ML estimates for materials that may not exist (not simulated directly):

* BaPt(AsO4)2 (P-3, No. 147): ML-DFT (r2SCAN) estimated smallest direct band-gap energy Eg,dir 2.83 eV
* Mg2V2O7 (C2, No. 5): ML-hybrid DFT (HSE06) estimated smallest direct band-gap energy Eg,dir 4.54 eV